Compound  Functional  Remark  Result
In₀.₁₈₇₅Al₀.₁₈₇₅Ga₀.₆₂₅N–Al₀.₃₇₅Ga₀.₆₂₅N heterointerface, strained to GaN (101̄0)  ML-HSE06+SOC  this method failed a lab check  valence band offset of In₀.₁₈₇₅Al₀.₁₈₇₅Ga₀.₆₂₅N with respect to Al₀.₃₇₅Ga₀.₆₂₅N 0.25 eV
AlAs₀.₀₆₂₅P₀.₆₈₇₅Sb₀.₂₅–GaAs heterointerface, strained to GaAs (001)  ML-HSE06+SOC  this method failed a lab check  valence band offset of AlAs₀.₀₆₂₅P₀.₆₈₇₅Sb₀.₂₅ with respect to GaAs -0.32 eV
In₀.₅₆₂₅Ga₀.₄₃₇₅As–InP heterointerface, strained to In₀.₈₁₂₅Ga₀.₁₈₇₅P (001)  ML-HSE06+SOC  this method failed a lab check  valence band offset of In₀.₅₆₂₅Ga₀.₄₃₇₅As with respect to InP 0.48 eV
In₀.₅Al₀.₅P–Zn₀.₉₃₇₅Mg₀.₀₆₂₅Se heterointerface, strained to GaAs (001)  ML-HSE06+SOC  this method failed a lab check  valence band offset of In₀.₅Al₀.₅P with respect to Zn₀.₉₃₇₅Mg₀.₀₆₂₅Se 0.22 eV